- a-Zn0.94Ta0.06O1.09: ML-r2SCAN+rVV10 (remark: a learned potential made the glass) density 5.88 g cm⁻³
- beryllium dihydride [Ibam], at 300 kelvin: ML-DFT (r2SCAN) isotopically pure lattice thermal conductivity 17.4 W/mK
- Co(CH4N2O)2(OCN)2 [P-1]: ML-r2SCAN+rVV10 and HSE06 optical dielectric constant 2.73
- BaPbSn [Pnma], (101) surface plane, from the bulk band edges: ML-DFT (r2SCAN) valence band maximum below the vacuum level 3.04 eV
- CuAu14Al [Amm2]: ML-DFT (r2SCAN) predicted VBM–CBM gap 0.00 eV
- Na3CaFeO4 [Pmm2]: ML-r2SCAN+U, with HSE06's ε∞ ε(0) 9.2
- Sn4PTeSe2 [P2/m]: ML-r2SCAN+rVV10 unscreened plasma frequency 4.19 eV
- BaZrxTi1−xO3 (x = 0.5)/Sr0.5Pb0.5Zr0.25Sn0.75O3 interface on a (001) SrHfO3 substrate: an ML model of a dielectric-dependent hybrid + SOC (remark: this method failed a lab check) CBO (Sr0.5Pb0.5Zr0.25Sn0.75O3 − BaZr0.5Ti0.5O3) 0.73 eV